Estimates for ideal, clean interfaces

Im-3m Mo(100) on I-4 Cu2ZnSnSe4(100) by ML-estimated r2SCAN+rVV10 (remark: this method failed a lab check: work of separation) -> interface separation energy 3.17 J/m^2
film of cubic ThN(100) on tetragonal CdSnP2(100) by ML-estimated r2SCAN+rVV10 (remark: this method failed a lab check: work of separation) -> interface separation energy 1.42 J/m^2
film of orthorhombic Ti9Se2(010) on cubic BeS(110) by ML-estimated r2SCAN+rVV10 (remark: this method failed a lab check: work of separation) -> interface separation energy 0.98 J/m^2
film of face-centered cubic Pt(100) on hexagonal NbB2(0001) by ML-estimated r2SCAN+rVV10 -> interface separation energy 6.79 J/m^2
film of orthorhombic PdSe2(001) on tetragonal PrOI(001) by ML-estimated r2SCAN+rVV10 -> interface separation energy 0.32 J/m^2
R-3m KNdS2(0001) on F-43m ZnSe(110) by ML-estimated r2SCAN+rVV10 -> interface separation energy 0.23 J/m^2
film of monoclinic NdPO4(010) on rhombohedral TiNb3O6(10-11) by ML-estimated r2SCAN+rVV10 -> interface separation energy 1.25 J/m^2
film of tetragonal WB(001) on rhombohedral KNdTe2(10-14) by ML-estimated r2SCAN+rVV10 (remark: this method failed a lab check: work of separation) -> interface separation energy 1.03 J/m^2
film of hexagonal Ti2InN(0001) on rhombohedral YOF(0001) by ML-estimated r2SCAN+rVV10 (remark: this method failed a lab check: work of separation) -> interface separation energy 0.9 J/m^2
film of A15 W(100) on cubic Ge(111) by ML-estimated r2SCAN+rVV10 (remark: this method failed a lab check: work of separation) -> interface separation energy 3.52 J/m^2
film of monoclinic CuAl(001) on trigonal Ti2O(0001) by ML-estimated r2SCAN+rVV10 -> interface separation energy 3.73 J/m^2
I4/mcm W2B(001) on Fm-3m Na2S(111) by ML-estimated r2SCAN+rVV10 (remark: this method failed a lab check: work of separation) -> interface separation energy 0.79 J/m^2
Cu3Au(111) on MoB2(01−12) (rhombohedral MoB2 structure) by ML-estimated r2SCAN+rVV10 (remark: this method has passed no lab check, and failed one on pairs that react) -> work of interfacial separation per unit area 3.15 J/m^2
B-terminated aluminium diboride-structured HfB2(0001) covered by Pb(111) by ML-estimated r2SCAN+rVV10 (remark: this method has passed no lab check, and failed one on pairs that react) -> work of interfacial separation per unit area 2.17 J/m^2
film of tetragonal Hf3Te2(001) on hexagonal WC(10-10) by ML-estimated r2SCAN+rVV10 -> interface separation energy 0.6 J/m^2
film of H-phase Ti2AlN(0001) on trigonal CaCd2Sb2(0001) by ML-estimated r2SCAN+rVV10 (remark: this method failed a lab check: work of separation) -> interface separation energy 2.58 J/m^2